Compound & Functional & Interface energy [J/m²] \\
\hline
ErPt₃/GaN(0001) interface & ML-r2SCAN & 1.2 \\
PdSn4 on AlGaSb2(001) & ML-r2SCAN & 0.4 \\
NbSn₂/ZnTe(110) interface & ML-r2SCAN & 0.9 \\
Mg2Au on AlN(000-1) & ML-r2SCAN & 1.6 \\
Ni₃Sb/InGaAs₂(110) interface & ML-r2SCAN & 0.6 \\
HfAl₃/GaSb(110) interface & ML-r2SCAN & 1.1 \\
YGa/CdTe(110) interface & ML-r2SCAN & -0.6 \\
PdTe₂/Ga₂AsP(001) interface & ML-r2SCAN & 0.7 \\
YPd₃/4H-SiC(000-1) interface & ML-r2SCAN & 1.2 \\
RhSn/ZnO(0001) interface & ML-r2SCAN & 1.3 \\
Mg₂Y/SiGe(100) interface & ML-r2SCAN & -0.6 \\
ScNiGa₂/GaSb(100) interface & ML-r2SCAN & 0.7 \\
ZrGa₂/GaAs(100) interface & ML-r2SCAN & 0.7 \\
ScGa₂/CdTe(001) interface & ML-r2SCAN & 0.3 \\
Li/6H-SiC(0001) interface & ML-r2SCAN & 1.2 \\
RhSn2 on SiGe(001) & ML-r2SCAN & 0.7 \\
CoAl/Cd₂SeTe(110) interface & ML-r2SCAN & 1.3 \\
HfSn/AlGaN₂(000-1) interface & ML-r2SCAN & -0.2 \\
ZrC/Si(111) interface, with interfacial Pt & ML-r2SCAN & 0.1 \\
TaIr₃/ZnTe(110) interface & ML-r2SCAN & 1.6 \\
Ti2AlN on Ga2AsSb(001) & ML-r2SCAN & -0.4 \\
La2Sn5 on 3C-SiC(001) & ML-r2SCAN & 1.7 \\
LaSe/O-terminated diamond(100) interface & ML-r2SCAN & -4.2 \\
Ta2Si on AlSb(110) & ML-r2SCAN & 1.5 \\
ZrBi/Si(111) interface & ML-r2SCAN & 0.3 \\
Re on InAlAs2(001) & ML-r2SCAN & 1.5 \\
Zr₂Ag/Si(100) interface, with interfacial La & ML-r2SCAN & -0.9 \\
VNi₂/Si(100) interface, with interfacial Mo & ML-r2SCAN & 0.1 \\
Ti₃SiC₂/diamond(110) interface & ML-r2SCAN & 1.3 \\
ZrSi₂/Ga₂AsSb(001) interface & ML-r2SCAN & 0.2 \\
Ta2AlC on BP(001) & ML-r2SCAN & 1.1 \\
Hf on AlGaAs2(001) & ML-r2SCAN & -0.4 \\